Estimates, from a fitted model

Columns: ML-estimated band-gap energy [electronvolts]; ML-estimated Debye temperature [kelvin]
cubic Sn0.3Ca0.7S (Fm-3m, cubic), 2.26 332
NaNb0.94Ta0.06Se2O7, 3.74 334
ZnSnO2, 2.35 281
In0.98Al0.02Zn0.006Se, 1.32 174
MgSi0.9Ge0.1O3, 7.68 804
AlAgAsO4F, 3.85 396
Tl8Sb21As19Mg4Se68, 1.14 175
Cs2WCl2.19O3.81, 4.06 138